Task: estimate the ML-r2SCAN+rVV10 result for Pm-3m LaZn(110) on P63mc BeO(0001)A.
Answer: shortest distance across the interface 2.27 Å

Task: estimate the ML-DFT (r2SCAN) result for Ca6Gd4Sc20Sn15Sb5 (P4/mmm).
Answer: unscreened Drude plasma energy 1.80 eV